Machine-learning estimates, not calculations

When P-3m1 La2O2Se(01-11) on I41/amd BaCu2O2(001) is calculated with surrogate r²SCAN+rVV10, the work of separation is 1.15 J/m².
When Pmmn Cu3Ge(001) on Cmcm TlI(001) is calculated with surrogate r²SCAN+rVV10 (remark: this method failed a lab check: work of separation), the work of separation is 0.78 J/m².
When the Cs2HgO2(001)/Sr4As2O(001) interface is calculated with surrogate r²SCAN+rVV10, the work of separation is 0.47 J/m².
We ran surrogate r²SCAN+rVV10 on the Co2B(110)/WTe2(001) interface and found that its work of separation is 1.79 J/m².
When the ScPdSb(110)/CdTe(100) interface is calculated with surrogate r²SCAN+rVV10, the work of separation is 1.07 J/m².
We ran surrogate r²SCAN+rVV10 on Fm-3m DyH2(111) on P-3m1 CaMg2N2(0001) (remark: this method failed a lab check: work of separation) and found that its work of separation is 1.35 J/m².
When the Sc2C(01-11)/FeB(110) interface is calculated with surrogate r²SCAN+rVV10, the work of separation is 3.7 J/m².
When the VIr3(110)/Cu2ZnGeS4(110) interface is calculated with surrogate r²SCAN+rVV10 (remark: this method failed a lab check: work of separation), the work of separation is 1.97 J/m².
When the Li(110)/rutile-structured MgF2(100) interface is calculated with surrogate r²SCAN+rVV10 (remark: this method failed a lab check: a work of adhesion's change between two substrates), the work of separation is 0.6 J/m².
We ran surrogate r²SCAN+rVV10 on the tetragonal YSi2(101)/RuAl2(101) interface (remark: this method failed a lab check: work of separation) and found that its work of separation is 2.46 J/m².
When the NaHoS2(0001)/Bi2OS2(001) interface is calculated with surrogate r²SCAN+rVV10, the work of separation is 0.32 J/m².
We ran surrogate r²SCAN+rVV10 on the GeS(100)/Bi2TeO6(110) interface and found that its work of separation is 0.7 J/m².